Estimates from a network trained on simulations (not calculations).

We ran ML-r2SCAN+rVV10 with HSE06 band edges on monolayer SnS on TiS2 (remark: this method failed a lab check) and found that its n-SBH is 1.89 eV.
We ran ML-r2SCAN+rVV10 with HSE06 band edges on the Td-MoTe2/1L-α-In2Se3 (tetrahedral In down) junction (remark: this method failed a lab check) and found that its n-SBH is 0.81 eV.
We ran ML-r2SCAN+rVV10 with HSE06 band edges on monolayer antimonene on VTe2 (remark: this method failed a lab check) and found that its n-SBH is 1.23 eV.
We ran ML-r2SCAN+rVV10 with HSE06 band edges on the Pd(111)/1L-GeSe junction (remark: this method failed a lab check) and found that its n-SBH is 0.91 eV.
When monolayer SnS on Ir(110) is calculated with ML-r2SCAN+rVV10 with HSE06 band edges (remark: this method failed a lab check), the n-SBH is 0.72 eV.
When monolayer GaS on VS2 is calculated with ML-r2SCAN+rVV10 with HSE06 band edges (remark: this method failed a lab check), the n-SBH is 1.96 eV.
We ran ML-r2SCAN+rVV10 with HSE06 band edges on the ZrN(100)/1L-Bi2Se3 junction (remark: this method failed a lab check) and found that its n-SBH is -0.89 eV.
We ran ML-r2SCAN+rVV10 with HSE06 band edges on the TiTe2/1L-ZrS2 junction (remark: this method failed a lab check) and found that its n-SBH is 0.28 eV.
We ran ML-r2SCAN+rVV10 with HSE06 band edges on the Ru(10-11)/1L-PbI2 junction (remark: this method failed a lab check) and found that its n-SBH is 0.38 eV.
When the CuZn(110)/1L-BiOBr junction is calculated with ML-r2SCAN+rVV10 with HSE06 band edges (remark: this method failed a lab check), the n-SBH is -0.25 eV.
When monolayer HfS2 on TiSe2 is calculated with ML-r2SCAN+rVV10 with HSE06 band edges (remark: this method failed a lab check), the n-SBH is 0.58 eV.
We ran ML-r2SCAN+rVV10 with HSE06 band edges on monolayer HfS2 on In(101) (remark: this method failed a lab check) and found that its n-SBH is 0.24 eV.
When monolayer WSi2N4 on IrO2(110) is calculated with ML-r2SCAN+rVV10 with HSE06 band edges (remark: this method failed a lab check), the n-SBH is 2.16 eV.
We ran ML-r2SCAN+rVV10 with HSE06 band edges on monolayer MoSi2N4 on As(01-12) (remark: this method failed a lab check) and found that its n-SBH is 0.78 eV.
When the Fe(110)/1L-BiOCl junction is calculated with ML-r2SCAN+rVV10 with HSE06 band edges (remark: this method failed a lab check), the n-SBH is -0.40 eV.
When monolayer GeS on Cd(10-10) is calculated with ML-r2SCAN+rVV10 with HSE06 band edges (remark: this method failed a lab check), the n-SBH is 0.84 eV.
We ran ML-r2SCAN+rVV10 with HSE06 band edges on monolayer Bi2Se3 on As(01-12) (remark: this method failed a lab check) and found that its n-SBH is -0.67 eV.
We ran ML-r2SCAN+rVV10 with HSE06 band edges on the Ru(10-11)/1L-WSi2N4 junction (remark: this method failed a lab check) and found that its n-SBH is 0.61 eV.
We ran ML-r2SCAN+rVV10 with HSE06 band edges on monolayer MoSe2 on IrO2(110) (remark: this method failed a lab check) and found that its n-SBH is 1.53 eV.
When the Ti2CCl2/1L-GaSe junction is calculated with ML-r2SCAN+rVV10 with HSE06 band edges (remark: this method failed a lab check), the n-SBH is 1.36 eV.
When monolayer α-In2Se3 (tetrahedral In down) on RuO2(110) is calculated with ML-r2SCAN+rVV10 with HSE06 band edges (remark: this method failed a lab check), the n-SBH is 0.96 eV.
We ran ML-r2SCAN+rVV10 with HSE06 band edges on the Nb(110)/1L-PtS2 junction (remark: this method failed a lab check) and found that its n-SBH is 1.89 eV.
We ran ML-r2SCAN+rVV10 with HSE06 band edges on the Co(0001)/1L-ZrS3 junction (remark: this method failed a lab check) and found that its n-SBH is 0.16 eV.
When monolayer ZrNCl on HfSiS is calculated with ML-r2SCAN+rVV10 with HSE06 band edges (remark: this method failed a lab check), the n-SBH is 0.30 eV.
We ran ML-r2SCAN+rVV10 with HSE06 band edges on the RuAl(110)/1L-InSe junction (remark: this method failed a lab check) and found that its n-SBH is 0.84 eV.
We ran ML-r2SCAN+rVV10 with HSE06 band edges on the TaS2/1L-WSe2 junction (remark: this method failed a lab check) and found that its n-SBH is 1.94 eV.
We ran ML-r2SCAN+rVV10 with HSE06 band edges on the Bi(01-12)/1L-ZrS2 junction (remark: this method failed a lab check) and found that its n-SBH is 0.29 eV.
We ran ML-r2SCAN+rVV10 with HSE06 band edges on the Ag(100)/1L-WSSe (Se side down) junction (remark: this method failed a lab check) and found that its n-SBH is 0.76 eV.
We ran ML-r2SCAN+rVV10 with HSE06 band edges on the Au(100)/1L-PtTe2 junction (remark: this method failed a lab check) and found that its n-SBH is 0.79 eV.
When the Re(0001)/1L-SnS junction is calculated with ML-r2SCAN+rVV10 with HSE06 band edges (remark: this method failed a lab check), the n-SBH is 0.91 eV.
We ran ML-r2SCAN+rVV10 with HSE06 band edges on the As(01-12)/1L-GeSe junction (remark: this method failed a lab check) and found that its n-SBH is 1.17 eV.
We ran ML-r2SCAN+rVV10 with HSE06 band edges on the HfTe2/1L-GeS junction (remark: this method failed a lab check) and found that its n-SBH is 1.72 eV.